Surrogate-model predictions

{"formula": "tetragonal TiGa3(112)/face-centered cubic Ni(111) stack", "xc": "estimated r²SCAN+rVV10", "work of interfacial separation [J/m^2]": 3.83}
{"formula": "hexagonal LaCu2(10-11)/cubic SrMg(100) stack", "xc": "estimated r²SCAN+rVV10", "work of interfacial separation [J/m^2]": 1.63}
{"formula": "Pm-3m PrCd(100) on Pm-3n Mo3Si(110)", "xc": "estimated r²SCAN+rVV10", "work of interfacial separation [J/m^2]": 3.44}
{"formula": "tetragonal Ti4O5(001)/hexagonal BaNiO3(11-20) stack", "xc": "estimated r²SCAN+rVV10", "remark": "this method failed a lab check: work of separation", "work of interfacial separation [J/m^2]": 2.73}
{"formula": "cubic MgAu(110)/cubic Ca(111) stack", "xc": "estimated r²SCAN+rVV10", "work of interfacial separation [J/m^2]": 1.63}
{"formula": "Fm-3m ThGe(100) on I-42m Cu2CdSiTe4(110)", "xc": "estimated r²SCAN+rVV10", "remark": "this method failed a lab check: work of separation", "work of interfacial separation [J/m^2]": 1.16}
{"formula": "antiperovskite Ti3AlC(100)/cubic TaC(100) stack", "xc": "estimated r²SCAN+rVV10", "work of interfacial separation [J/m^2]": 2.89}
{"formula": "Fd-3m Fe3O4(111) on P63/mmc Hf(10-11)", "xc": "estimated r²SCAN+rVV10", "work of interfacial separation [J/m^2]": 3.37}
{"formula": "R-3m RbTmS2(10-14) on I4/mmm Bi2O2Te(103)", "xc": "estimated r²SCAN+rVV10", "work of interfacial separation [J/m^2]": 0.89}
{"formula": "orthorhombic CrB(010)/orthorhombic TaNi3(001) stack", "xc": "estimated r²SCAN+rVV10", "work of interfacial separation [J/m^2]": 5.07}
{"formula": "Pt(111) in contact with TiAl-terminated antiperovskite-structured Ti3AlC(111)", "xc": "estimated r²SCAN+rVV10", "remark": "this method has passed no lab check, and failed one on pairs that react", "work of separation (WoS) [J/m^2]": 5.94}
{"formula": "cubic CuBr(110)/tetragonal Sr3Ti2O7(001) stack", "xc": "estimated r²SCAN+rVV10", "work of interfacial separation [J/m^2]": 0.57}
{"formula": "monoclinic BiS2(10-1)/hexagonal SrAs(10-10) stack", "xc": "estimated r²SCAN+rVV10", "work of interfacial separation [J/m^2]": 1.24}
{"formula": "orthorhombic Pd3B(110)/CrB-type NiB(010) stack", "xc": "estimated r²SCAN+rVV10", "work of interfacial separation [J/m^2]": 3.4}
{"formula": "R-3c Ni3C(10-14) on Pm-3n V3Si(100)", "xc": "estimated r²SCAN+rVV10", "work of interfacial separation [J/m^2]": 4.63}
{"formula": "cubic BaNbO3(100)/tetragonal V3B2(110) stack", "xc": "estimated r²SCAN+rVV10", "work of interfacial separation [J/m^2]": 3.16}
{"formula": "hexagonal NbN(10-10)/hexagonal YSi2(11-20) stack", "xc": "estimated r²SCAN+rVV10", "work of interfacial separation [J/m^2]": 1.59}
{"formula": "tetragonal TiAlN2(001) [rock salt (100)]/CsCl-type TbMg(100) stack", "xc": "estimated r²SCAN+rVV10", "work of interfacial separation [J/m^2]": 2.3}
{"formula": "Im-3m K(100) on C2/m NbTe2(20-1)", "xc": "estimated r²SCAN+rVV10", "work of interfacial separation [J/m^2]": 0.93}
{"formula": "tetragonal WSi2(101)/orthorhombic YF3(010) stack", "xc": "estimated r²SCAN+rVV10", "remark": "this method failed a lab check: work of separation", "work of interfacial separation [J/m^2]": 0.29}
{"formula": "Fe(110) in contact with Mo-terminated A15-structured Mo3Si(001)", "xc": "estimated r²SCAN+rVV10", "remark": "this method has passed no lab check, and failed one on pairs that react", "work of separation (WoS) [J/m^2]": 4.98}
{"formula": "orthorhombic Bi2MoO6(110)/NaCl-type KH(100) stack", "xc": "estimated r²SCAN+rVV10", "work of interfacial separation [J/m^2]": 0.67}
{"formula": "monoclinic NbTe2(20-1)/bct In(101) stack", "xc": "estimated r²SCAN+rVV10", "work of interfacial separation [J/m^2]": 0.62}
{"formula": "hexagonal ZrNi3(10-10)/orthorhombic Bi2GeO5(110) stack", "xc": "estimated r²SCAN+rVV10", "remark": "this method failed a lab check: work of separation", "work of interfacial separation [J/m^2]": 2.89}